Estimates, from a fitted model

Columns: ML-estimated bulk modulus B [GPa]; ML-estimated formation enthalpy [eV/atom]
Cu$_6$Se$_5$B$_{16}$ [Pnma], 100 -0.11
Sr$_2$BaCu$_2$(InO$_4$)$_2$, 120 -2.1
Mg0.1Cd0.9H0.05P2, 55 -0.21
Li$_2$Ga$_4$Te$_7$, 28 -0.63
MnSP, 78 -0.65
LaBTe$_3$, 34 -0.8
Mn$_3$Ga$_2$(SO$_4$)$_3$, 65 -1.8
Zn$_3$La$_4$Cr$_3$O$_{18}$, 90 -2.6
Mg2Te7Rh2, 50 -0.50